Properties predicted by machine learning (not calculations).

scandium oxysulfide (Sc2O2S) [P63/mmc, #194]
functional: ML-r2SCAN shifted to the HSE06 gap
refractive index at 589 nm (along c): 2.4

HgRh2Se4 [Fd-3m, #227], H in an interstitial position (H_{i})
functional: ML-r2SCAN with HSE06 band edges
remark: further charges may be stable
transition level below conduction band (+1/0): 0.0 eV

Sc12Ni6Au [Im-3]
functional: ML-r2SCAN+rVV10
size of the spin polarisation at Fermi level: 20 %

La4SnSbTe2 [P2/m, #10]
functional: ML-r2SCAN+rVV10
reflectance (550 nm): 32 %